Sr5SiO4I6 in C2/c, (12-1) surface by ML-r²SCAN+rVV10 -> E_surf 0.41 J/m²
GaSb/InAs₁₋ₓPₓ (x = 0.5625) grown on InP(110) by ML-HSE06 with spin–orbit coupling (remark: this method failed a lab check) -> CBM of the second layer relative to the first layer -0.54 eV
melt-quenched amorphous Ge₀.₁₈P₀.₁₃Te₀.₄₅Se₀.₂₄ by ML-r²SCAN with HSE06's shift (remark: a learned potential made the glass; this method failed a lab check) -> predicted Tauc gap 0.81 eV
Sc₃Np(BO₃)₄ in No. 5, interstitial H atom, at the chemical potential limit most favorable to the defect by ML-r²SCAN with HSE06 band edges (remark: further charges may be stable) -> midgap formation energy 1.50 eV